Machine-learning estimates (not simulated directly)

At the ML-r2SCAN level, the Ge8Hf12PtSi3 (211) surface in I-42m, #121 shows a fluorine adsorption energy calculated with the r²SCAN functional of -2.71 eV.